Estimates, from a fitted model

Columns: ML-estimated band gap energy [electron volts]; ML-estimated thermal conductivity [W/(m K)]; ML-estimated Young's modulus [gigapascals]; ML-estimated indentation hardness [GPa]
Ag₂CuScF₇ is 3.5, 0.97, 49.4, 2.5
KLi2OS6 is 2.7, 1.28, 26.1, 1.6
Ta₂ZnS₅ is 0.75, 1.88, 74, 3.4
Bi₀.₉Sb₁.₁Se₂.₇₃S₀.₂₇ is 0.9, 0.55, 39.7, 0.8
Cd0.97Ga0.03O is 2.6, 6.2, 122, 3.9
K₂Zn(PbSe₃)₂ is 1.4, 0.55, 26.7, 1.0
LiGa₀.₅₆In₀.₄₄Te₂ is 1.8, 2.76, 31.9, 1.8
BiSbSe₂O is 0.69, 0.98, 62, 1.2
CdGa₂GeSe₆ is 2.3, 1.10, 51, 3.4
Sr₃P₄Ga₂ (C2/c) is 1.6, 2.32, 78, 5.0
Ca₂P₂Zn₂O (I4/mmm) is 1.8, 2.65, 124, 5.8
ScLiSe2 is 2.2, 2.61, 76, 2.3
Rb₅LaBr₈ is 5.6, 0.56, 16.6, 0.35
Cu4P2Cl3 is 2.0, 0.86, 51, 2.0
In₀.₉₁Ga₀.₀₉AgTe₂ is 1.0, 1.31, 39.1, 1.3
NaLiAl₆CdS₁₁ is 3.7, 1.68, 51, 2.9